* In₂AgLiSe₄ (I4̄, tetragonal): ML-HSE06+D3 formation energy from the elements -0.74 eV atom⁻¹
* AlPdBa (P2₁/c, monoclinic): ML-HSE06 estimated band gap 0.00 eV
* Ga₄Ir₄K (Cmmm, orthorhombic): ML-r2SCAN formation energy from the elements -0.32 eV atom⁻¹
* CoSc₄As (Pnma, orthorhombic), (100)-oriented surface: ML-r2SCAN vacuum work function 2.82 eV
* Au₄Rh₄Cu₁₈LaBa (I4/mcm, tetragonal): ML-r2SCAN (remark: without LO-TO splitting) top zone-centre optical mode 273 cm⁻¹
* CoSn₂SbIr (C2/c, monoclinic): ML-r2SCAN (remark: without LO-TO splitting) top zone-centre optical mode 243 cm⁻¹
* two-layer TaRuTe₄ slab: ML-r²SCAN+rVV10 (remark: this method failed a lab check) energy per unit area required to separate the layers 0.365 J m⁻²
* β-AlGaO₃/β-Al₁.₅In₀.₂₅Ga₀.₂₅O₃ heterojunction on a (2̄01) β-In₀.₂₅Ga₁.₇₅O₃ substrate: an ML model of a dielectric-dependent hybrid with spin–orbit coupling (remark: this method failed a lab check) conduction-band offset (β-Al₁.₅In₀.₂₅Ga₀.₂₅O₃ minus β-AlGaO₃) 0.22 eV
* GaBa₃N₃ (P6₃/m, hexagonal): ML-HSE06 high-frequency dielectric constant 6.04
* zinc-blende HgTe, Te vacancy migration, ion charge: -2, path: the easiest: ML-r²SCAN+rVV10 on a learned potential's paths activation barrier for hopping 0.96 eV
* Zr3CoZn (Pmc21): ML-r2SCAN bulk modulus 109 GPa
* Fe₅Ru₆Re (Cmmm, orthorhombic): ML-r2SCAN formation energy from the elements 0.04 eV atom⁻¹
* trigonal La₂O₃(011̄1)/t-ZrO₂(001) stack: ML-r²SCAN+rVV10 (remark: this method failed a lab check) work per unit area to separate the interface into two free surfaces 1.59 J m⁻²
* Fr₂SiS₄ (C2/m, monoclinic), Fr-on-Si antisite (Fr_Si): ML-DD-RSH-CAM (remark: further charges may be stable) (0/-) level relative to the valence band maximum 1.98 eV
* BaSrAu4O8 (I-4): ML-r²SCAN+U and PBEsol+U static dielectric constant 10.4
* FeYO2Br2 (P4mm): ML-r²SCAN+rVV10 effective mass of holes 1.06 mₑ